ML-DFT-r2SCAN predicts that intermetallic ScRhBi (F-43m) has an ωp of 4.45 eV.